Surrogate-model predictions

{"formula": "P63/mmc NbSe2(0001)/P-3m1 Ge2Sb2Te5(0001) stack", "xc": "ML-r2SCAN+rVV10", "remark": "this method failed a lab check: work of separation", "work of separation [J/m²]": 0.3}